{"formula": "amorphous Zr56Sb23Hf21 oxide", "xc": "ML-r2SCAN with HSE06's shift", "remark": "a learned potential made the glass; this method failed a lab check", "predicted Tauc gap [eV]": 4.66}
{"formula": "Te-In-Se glass (13 at.% In and 10 at.% Se, balance Te)", "xc": "ML-r2SCAN with HSE06's shift", "remark": "a learned potential made the glass; this method failed a lab check", "predicted Tauc gap [eV]": 0.63}
{"formula": "zirconium lutetium titanium aluminum oxide glass (Lu/(Zr+Lu+Ti+Al) = 0.18, Ti/(Zr+Lu+Ti+Al) = 0.16, Al/(Zr+Lu+Ti+Al) = 0.04)", "xc": "ML-r2SCAN with HSE06's shift", "remark": "a learned potential made the glass; this method failed a lab check", "predicted Tauc gap [eV]": 4.48}
{"formula": "tantalum boron tin calcium oxide glass (B/(Ta+B+Sn+Ca) = 0.18, Sn/(Ta+B+Sn+Ca) = 0.13, Ca/(Ta+B+Sn+Ca) = 0.11)", "xc": "ML-r2SCAN with HSE06's shift", "remark": "a learned potential made the glass; this method failed a lab check", "predicted Tauc gap [eV]": 4.69}
{"formula": "amorphous Mo66P14Zn10Ta10 oxide", "xc": "ML-r2SCAN with HSE06's shift", "remark": "a learned potential made the glass; this method failed a lab check", "predicted Tauc gap [eV]": 4.02}
{"formula": "Y-Se-Sb glass (11 at.% Se and 5 at.% Sb, balance Y)", "xc": "ML-r2SCAN with HSE06's shift", "remark": "a learned potential made the glass; this method failed a lab check", "predicted Tauc gap [eV]": 2.37}
{"formula": "amorphous Si90W6Zn4 oxide", "xc": "ML-r2SCAN with HSE06's shift", "remark": "a learned potential made the glass; this method failed a lab check", "predicted Tauc gap [eV]": 5.44}
{"formula": "P-S-In-Si glass (26 at.% S, 21 at.% In and 6 at.% Si, balance P)", "xc": "ML-r2SCAN with HSE06's shift", "remark": "a learned potential made the glass; this method failed a lab check", "predicted Tauc gap [eV]": 1.66}
{"formula": "amorphous Cu56Al44 oxide", "xc": "ML-r2SCAN with HSE06's shift", "remark": "a learned potential made the glass; this method failed a lab check", "predicted Tauc gap [eV]": 3.65}
{"formula": "amorphous Zn60Sc26Al14 oxide", "xc": "ML-r2SCAN with HSE06's shift", "remark": "a learned potential made the glass; this method failed a lab check", "predicted Tauc gap [eV]": 3.53}
{"formula": "HfZrON glass (25.2 at.% Hf, 15.4 at.% Zr, 15.4 at.% O and 43.9 at.% N)", "xc": "ML-r2SCAN with HSE06's shift", "remark": "a learned potential made the glass; this method failed a lab check", "predicted Tauc gap [eV]": 2.79}
{"formula": "silicon strontium aluminum oxide glass (Sr/(Si+Sr+Al) = 0.24, Al/(Si+Sr+Al) = 0.12)", "xc": "ML-r2SCAN with HSE06's shift", "remark": "a learned potential made the glass; this method failed a lab check", "predicted Tauc gap [eV]": 6.46}